Surrogate-model predictions

According to estimated HSE06, Te occupying one O site and one Hf atom in place of a host Al atom side by side in α-Al2O3 has a complex binding energy for total charge +2 of 0.06 eV. At the ML-predicted HSE06 level, a nearest-neighbor pair of a Ba_Ge substitution and boron in place of one germanium atom in zinc-blende SiGe (space group F-43m) (an ordered alloy) shows a stabilization energy of the pair in B_Ge(-1) + Ba_Ge(-1) → B_Ge–Ba_Ge(-2) of 0.42 eV. At the ML-estimated HSE06 level, Ag in place of one Zn atom next to a missing Zn atom in ZnTe (space group F-43m) shows a binding energy for E_F pinned at the valence band's top of 0.42 eV. According to ML-estimated HSE06, the Ti_Ga-F_i complex in wurtzite GaN (space group P63mc) has a E_B (neutral) of 3.15 eV. According to ML-estimated HSE06, one Na atom in an interstitial position as a nearest neighbour of a single Cl interstitial in zinc-blende BAs has a complex binding energy, Cl_i(0) + Na_i(+1) → Cl_i–Na_i(+1) of 0.48 eV. At the surrogate HSE06 level, a single Ta atom replacing Ga and substitutional I on the As site on neighbouring sites in CuAu-type InGaAs2 (an ordered alloy) shows a binding energy (positive if they attract) (I_As(+2) + Ta_Ga(0) → I_As–Ta_Ga(+2)) of 0.31 eV. According to estimated HSE06, a single P atom replacing N as a nearest neighbour of the Be_i defect in h-BN (space group P63/mmc) has a fixed-charge binding energy for P_N(0) + Be_i(+2) → P_N–Be_i(+2) of 0.78 eV. According to estimated HSE06, a complex of Ag at a Si site and the Si vacancy in diamond cubic Si (space group Fd-3m) has a pair binding energy (Ag_Si(0) + v_Si(0) → Ag_Si–v_Si(0)) of 3.02 eV. At the surrogate HSE06 level, Zn on the Si sublattice in the first coordination shell of a vacancy left by a missing C atom in 4H-SiC shows a pair binding energy for a Fermi level at mid-gap of 3.34 eV. At the ML-estimated HSE06 level, Ga on Sb's site next to Hf on Ga's site in zinc-blende GaSb (space group F-43m) shows a Fermi-level-dependent binding energy at the conduction band's bottom of 0.77 eV. At the surrogate HSE06 level, a single Ag atom replacing In immediately neighbouring a single Na atom replacing In in InGaZnO4 (space group P2/m) (an ordered alloy) shows a neutral complex dissociation energy of 0.8 eV. According to surrogate HSE06, the W_Hf substitutional defect and substitutional Nb on the Hf site side by side in monoclinic HfO2 (space group P21/c) has a binding energy (positive if they attract) (Nb_Hf(+1) + W_Hf(0) → Nb_Hf–W_Hf(+1)) of 0.05 eV.